Estimated by a model fitted to DFT

With estimated HSE06, we obtain for a nearest-neighbor pair of Ti substituting for Hf and C replacing a Hf atom in HfSiO4 [I41/amd] a binding energy (positive if they attract) (C_Hf(-1) + Ti_Hf(-1) → C_Hf–Ti_Hf(-2)) of 0.32 eV.
With estimated r2SCAN, we obtain for the interstitial Sb atom [+1] in Al2O3 (corundum) an activation energy for migration of 2.12 eV.
With ML-predicted HSE06, we obtain for S replacing a Ge atom paired with interstitial N in Ge-I a binding energy (Fermi level at mid-gap) of 1.51 eV.
With estimated HSE06, we obtain for As on O's site next to Ti on Mg's site in rock-salt MgO an energy released by the reaction As_O(+2) + Ti_Mg(+2) → As_O–Ti_Mg(+4) of -0.91 eV.
With surrogate r2SCAN, we obtain for Mn(N) diffusing via V(N) in rock-salt TiN a migration barrier of 3.7 eV.
Calculations on N on the Si site next to an extra, interstitial Si atom in diamond cubic Si with ML-HSE06 yield a binding energy (positive if they attract) (Fermi level at mid-gap) of 3.46 eV.
Calculations on the nearest-neighbour pair of Zr substituting for Si and the C_O substitutional defect in orthorhombic Si2N2O with ML-predicted HSE06 yield a charge-neutral pair binding energy of -0.27 eV.
Calculations on the F interstitial, q = +1 in wurtzite GaN with ML-predicted r2SCAN yield a diffusion barrier of 1.63 eV.